| Crystal | Space group | Functional | Energy separation between the two highest valence bands [eV] |
|---|---|---|---|
| Sr3Ge2Si4O14 | P-3 | ML-r²SCAN | 1.29 |
| Rb4Li2Mg3BSb5 | R3 | ML-r2SCAN+rVV10 | 0.01 |